Neural-network predictions for materials that may not exist:

ML-DD-RSH-CAM gives a H interstitial in TiPoO4 [Cmc2_1] (remark: further charges may be stable) a (0/1−) acceptor level above the valence band of 4.01 eV.
ML-PBE0 gives a P-for-Sn substitution in SnO2 [P4_2/mnm] (remark: further charges may be stable) a (0/1−) acceptor level above the valence band of 4.00 eV.
ML-DD-RSH-CAM gives Mg on Ga's site in AgCuInGaTe4 [I-4] (remark: further charges may be stable) a (0/1−) acceptor level above the valence band of 0.02 eV.
ML-r2SCAN+rVV10 with HSE06 band edges gives an As vacancy defect in Y2MgGeAs4 [I-42m] (remark: further charges may be stable) a (0/1−) acceptor level above the valence band of 0.62 eV.
ML-r2SCAN with HSE06 band edges predicts that a Ho self-interstitial in HoSbO4 [C2/c] (remark: further charges may be stable; 4f levels left out) has a (0/1−) acceptor level above the valence band of 4.07 eV.
ML-DD-RSH-CAM predicts that a P vacancy defect in Al4CdP4Se [R3m] (remark: further charges may be stable) has a (0/1−) acceptor level above the valence band of 1.93 eV.
ML-r2SCAN with HSE06 band edges predicts that Al on Ti's site in TiCdSiS5 [C2/c] (remark: further charges may be stable) has a (0/1−) acceptor level above the valence band of 0.29 eV.
ML-DD-RSH-CAM gives Ca on Sr's site in Zn2SrO3 [P-3m1] (remark: further charges may be stable) a (0/1−) acceptor level above the valence band of 4.59 eV.